Estimated by a model fitted to DFT

monoclinic HfO2 (P21/c), Be on Hf's site next to interstitial Cu by ML-estimated HSE06 hybrid DFT (remark: shallow levels aren't counted) => (1+/0) level relative to the valence band maximum 1.28 eV
ZrHfO4 (Pc, No. 7), antimony-on-hafnium substitution next to a potassium interstitial defect, alloy in an ordered configuration by ML-estimated HSE06 hybrid DFT (remark: shallow levels aren't counted) => (2+/0) level relative to the valence band maximum 3.72 eV
corundum (Al2O3), magnesium-on-aluminum substitution next to a tantalum-on-aluminum substitution by ML-HSE06 hybrid DFT (remark: shallow levels aren't counted) => (2-/3-) level relative to the valence band maximum 7.86 eV
α-quartz SiO2, tin-on-silicon substitution next to a potassium interstitial defect by ML-HSE06 hybrid DFT (remark: shallow levels aren't counted) => (1+/1-) level relative to the valence band maximum 4.98 eV
C (Fd-3m, No. 227), substitutional oxygen next to a chlorine interstitial defect by ML-HSE06 hybrid DFT (remark: shallow levels aren't counted) => (1+/0) level relative to the valence band maximum 2.18 eV
4H-SiC, chlorine-on-carbon substitution next to a tantalum-on-silicon substitution by ML-HSE06 hybrid DFT (remark: shallow levels aren't counted) => (2+/1+) level relative to the valence band maximum 2.12 eV
diamond cubic Si (Fd-3m), P on Si's site next to vanadium (V, which isn't a vacancy) on Si's site by ML-estimated HSE06 hybrid DFT (remark: shallow levels aren't counted) => (1+/0) level relative to the valence band maximum 0.43 eV